Estimated by a model fitted to DFT

Fm-3m MgSe(100) on Fdd2 Ba3P4(110); ML-predicted r2SCAN+rVV10; work of separation: 0.47 J/m2
Al(111)/RhSi(001) stack; ML-predicted r2SCAN+rVV10 (remark: this method has passed no lab check, and failed one on pairs that react); work of separation: 2.55 J/m2
Pnnm PtGe2(101) on P6/mmm TaB2(10-12); ML-predicted r2SCAN+rVV10; work of separation: 3.11 J/m2
ThGe(100)/CsPbF₃(100) interface; ML-predicted r2SCAN+rVV10 (remark: this method failed a lab check: work of separation); work of separation: 1.03 J/m2